Surrogate-model predictions

Q: What does ML-estimated HSE06 give for the Ga-on-Y substitution directly beside the Li-on-Y substitution in cubic Y2O3 (Ia-3)?
A: The binding energy (Fermi level at mid-gap) is 0.32 eV.

Q: What does surrogate HSE06 give for substitutional C on the Zr sublattice next to Mn substituting for Hf in HfZrO4 (Pc) (an ordered alloy)?
A: The binding energy for all-neutral constituents is 0.56 eV.

Q: What does ML-predicted HSE06 give for an interstitial Cu atom and one Li atom in place of a host Hf atom side by side in baddeleyite-type HfO2 (remark: shallow levels aren't counted)?
A: The depth of the -2/-4 level below the CBM is 0.02 eV.

Task: estimate the ML-HSE06 result for the Ge_Si-K_i complex in 3C-SiC.
Answer: energy lowering upon pairing, Ge_Si(0) + K_i(+1) → Ge_Si–K_i(+1) 0.06 eV

Task: estimate the estimated HSE06 result for interstitial Cu and a single Cr interstitial on neighbouring sites in anatase (TiO2).
Answer: equilibrium binding energy at mid-gap -0.29 eV

Q: What does ML-predicted HSE06 give for Y substituting for Mo adjacent to substitutional Se on the S site in 2H-MoS2 (P63/mmc)?
A: The binding energy for all-neutral constituents is -0.01 eV.

Q: What does ML-predicted HSE06 give for K on Hf's site next to K on Si's site in HfSiO4 (I41/amd) (remark: shallow levels aren't counted)?
A: The transition level for -2/-4 relative to the VBM is 2.72 eV.

Task: estimate the estimated HSE06 result for a single Ni interstitial immediately neighbouring one O atom in an interstitial position in monoclinic ZrO2 (P21/c) (remark: shallow levels aren't counted).
Answer: energy of the 0/-1 transition above the valence band top 2.76 eV

Task: estimate the ML-HSE06 result for the nearest-neighbour configuration of substitutional Au on the Si site and interstitial Cu in c-Si (remark: shallow levels aren't counted).
Answer: distance of the +1/0 level below the conduction band 0.83 eV

Task: estimate the estimated HSE06 result for Ti on the Al site next to an extra, interstitial Li atom in wurtzite AlN.
Answer: complex binding energy for total charge -1 1.26 eV

Q: What does ML-estimated HSE06 give for interstitial Pt, q = +2 in BN (hexagonal)?
A: The migration barrier is 0.6 eV.

Q: What does ML-predicted HSE06 give for Br substituting for O paired with C on the Al sublattice at nearest-neighbour distance in rhombohedral LaAlO3 (remark: shallow levels aren't counted)?
A: The distance of the 0/-1 level below the conduction band is 0.47 eV.

Task: estimate the ML-HSE06 result for Si at an Al site beside a Li atom occupying an Al site in α-Al2O3.
Answer: binding energy at E_F = mid-gap 1.14 eV

Task: estimate the ML-estimated HSE06 result for a Li_i interstitial next to interstitial Na in wurtzite BeO (P63mc).
Answer: neutral-state association energy 2.77 eV

Task: estimate the ML-estimated r2SCAN result for Co_i with charge +1 in zinc-blende CdTe.
Answer: diffusion barrier 0.48 eV

Task: estimate the ML-HSE06 result for Co in interstitial configuration in the +1 charge state in InGaZnO4 (P2/m) (ordered crystalline).
Answer: diffusion barrier 0.49 eV